Estimated by a model fitted to DFT

| Compound | Theory | Work of separation (WoS) [J/m²] |
|---|---|---|
| film of tetragonal NbP(103) on cubic ZrRu(110) | ML-predicted r2SCAN+rVV10 | 3.8 |
| Pm-3m CuAu3(100) on Pmmn TaNi3(001) | ML-predicted r2SCAN+rVV10 | 3.5 |